| crystal | symmetry | method | result |
|---|---|---|---|
| K2Ca3I8 | C2/m | ML-r²SCAN+rVV10 | P-wave velocity V<sub>P</sub> 2.51 km/s |
| Sc<sub>5</sub>NbRh<sub>6</sub> | Immm, #71 | ML-r²SCAN | root-mean-square Fermi velocity 4.11 ×10⁵ m/s |